According to ML-PBEsol, intermetallic Pt₄Cu₁₁Al [I4/mmm] has a bulk modulus B_0 of 197 GPa.